Properties predicted by machine learning for materials that may not exist (not calculations)

Mg2InCo3O8 (C2/m) by ML-r2SCAN meta-GGA -> predicted band gap 1.45 eV
amorphous Si₀.₂₁Sb₀.₀₈Se₀.₇₁ by ML-r²SCAN+D3 (remark: a learned potential made the glass) -> predicted Eg (without band tails) 1.93 eV
BaTi₂O₅ (barium dititanate) (No. 62), Cl dopant on an O site by ML-HSE06 hybrid DFT (remark: further charges may be stable) -> transition level ε(0/+1) measured from the VBM 3.88 eV
Si0.9375Sn0.0625/ZnSe on InP(001) by ML-HSE06 with spin–orbit coupling (remark: this method failed a lab check) -> valence-band edge of Si₀.₉₃₇₅Sn₀.₀₆₂₅ above that of ZnSe 0.86 eV
NiSi₂ (111) contact to WSSe monolayer (Se side down) by ML-r²SCAN+rVV10 with HSE06 band edges (remark: this method failed a lab check) -> Ec − EF at the interface 1.13 eV
SrAl₂S₄ (strontium thioaluminate) (No. 70), Sm dopant on an Al site, under the most favorable growth conditions for the defect by ML-r²SCAN with HSE06 band edges (remark: further charges may be stable) -> midgap formation energy 1.46 eV
BaZn₁₅S₁₆ (No. 186) by ML-r²SCAN+rVV10 -> compression modulus 76 GPa
BaReO₄Cl (No. 31) by ML-r2SCAN meta-GGA -> E_form -2.37 eV atom⁻¹
orthorhombic Ba₂ZnBi₂ (010) contacted by rhombohedral Zr₃O (101̄1) by ML-r²SCAN+rVV10 with HSE06 band edges (remark: this method failed a lab check) -> Ec − EF at the interface 0.08 eV
Ir₂RuBe₃ (No. 12) by ML-r2SCAN meta-GGA -> E_form -0.42 eV atom⁻¹
amorphous Co₀.₆₂Fe₀.₂₂Ti₀.₀₆B₀.₁ by ML-r2SCAN meta-GGA (remark: a learned potential made the glass) -> mass density ρm 8.05 g/cc
Ba₃Ti₈B₆Se₁₅O₁₂ (No. 62), F dopant on a Se site by ML-r²SCAN with HSE06 band edges (remark: further charges may be stable) -> transition level ε(0/+1) measured from the VBM 1.26 eV
amorphous Mg₀.₅₁Al₀.₃₅Sc₀.₁₄O₁.₂₄₅ by an ML model of a learned potential -> ρ_mass 3.08 g/cc
cubic GaAs (100)/tetragonal Cs₂HgO₂ (001) heterojunction, fit 2 by ML-r²SCAN+rVV10 with HSE06 band edges -> valence-band edge of GaAs above that of Cs₂HgO₂ 2.21 eV
inverse spinel magnesium aluminate(110) (No. 91), from the bulk band edges by ML-r²SCAN+U -> valence band maximum below the vacuum level 6.80 eV
C10H14BrN3O2 (Cc) by ML-r²SCAN+rVV10 -> CBM effective mass 7.4 mₑ
NiCu4In3 (I4/mmm) by ML-r2SCAN meta-GGA -> plasma energy 7.04 eV
amorphous SiO₂/HfO₂ interface modified by an oxide layer of 75 at.% U and 25 at.% Ga on a cation basis by ML-r2SCAN meta-GGA (remark: a learned potential made the glass; this method failed a lab check; the HfO2 is largely crystalline) -> ΔVt -0.130 V
Ba₆SnPbO₇F₂ (No. 147) by ML-r2SCAN meta-GGA -> E_form -2.74 eV atom⁻¹
hexagonal BN (0001) contacted by tetragonal PaAs₂ (101) by ML-r²SCAN+rVV10 with HSE06 band edges (remark: this method failed a lab check) -> Ec − EF at the interface 3.21 eV
Ca₂MgGe₃Se₆ (No. 15), Ge antisite on the Se site by ML-DD-RSH-CAM (remark: further charges may be stable) -> transition level ε(0/+1) measured from the VBM 0.39 eV
AuCl bilayer by ML-r²SCAN+rVV10 (remark: this method failed a lab check) -> W_sep 0.258 J/m2
In0.0625Al0.625Ga0.3125As/In0.25Al0.75As0.25P0.75 on Ge(110) by ML-HSE06 with spin–orbit coupling (remark: this method failed a lab check) -> valence-band edge of In₀.₀₆₂₅Al₀.₆₂₅Ga₀.₃₁₂₅As above that of In₀.₂₅Al₀.₇₅As₀.₂₅P₀.₇₅ 0.44 eV
BaScAgIr (No. 99) by ML-r2SCAN meta-GGA -> predicted band gap 0.00 eV